Estimates, from a fitted model

For each compound: ML-estimated volume per atom [Å³]; ML-estimated formation enthalpy [eV per atom]; ML-estimated bulk modulus [GPa]
Si₂Cu₃PbF₂O₈: 12.21 -1.91 88
Ba₃Si₁₆Ru₄: 18.08 -0.43 105
Cs₁₂TaGa₀.₄₈In₅.₅₂P₉: 35.6 -0.54 19.3
Tb₂Si₂S₇: 22.3 -1.54 54
C₀.₉Sc₀.₁O₁.₉₈₅: 13.93 -1.62 16.7
orthorhombic RbPCl₄ (#19): 30.1 -1.26 8.6
CsV₂PO₁₁: 16.70 -1.80 22.4
YbTaCd₂O₆: 12.77 -2.66 156
Zn₂NO₄: 12.11 -1.10 56
C₅ClCuH₇N₂Te: 12.14 -0.06 13.9
Mn₂Sb₃O₆F: 15.51 -1.79 56
Ba2PtO2: 20.7 -2.28 85
SrNd2BeO5: 12.89 -3.48 134
ZrAg₂: 18.51 -0.12 114
TlHgPS₃: 24.9 -0.38 22.7
orthorhombic Ca₂Y₃Hf₂S₈F₅ (#32): 19.52 -2.85 69